Estimates, from a fitted model

# ML-estimated Debye temperature Θ_D [kelvin]; ML-estimated temperature of fusion [kelvins]; ML-estimated heat conductivity [W/(m K)]; ML-estimated average volume per atom [Å³]; ML-estimated enthalpy of formation [eV/at.]
ZrCoSb0.9Se0.1, 389 1923 12.3 18.4 -0.79